Estimated by a model fitted to DFT

{"formula": "diamond", "case": "1NN complex of Sn occupying one C site with the Te-on-C substitution", "xc": "ML-estimated HSE06", "binding energy of the pair in charge state +1 [eV]": -1.61}
{"formula": "HfZrO4", "sg": "Pc", "case": "Sr on Hf's site next to interstitial Mn, an ordered alloy", "xc": "ML-HSE06", "complex binding energy, Sr_Hf(-2) + Mn_i(+2) → Sr_Hf–Mn_i(0) [eV]": 1.09}
{"formula": "bixbyite Y2O3", "case": "missing Y atom next to a Ni atom at an interstitial site", "xc": "ML-predicted HSE06", "remark": "shallow levels aren't counted", "energy of the 0/-1 transition above the valence band top [eV]": 1.69}
{"formula": "monoclinic HfO2", "case": "Mn atom at an interstitial site beside a Co_i interstitial", "xc": "estimated HSE06", "remark": "shallow levels aren't counted", "transition level for -1/-2 relative to the VBM [eV]": 5.2}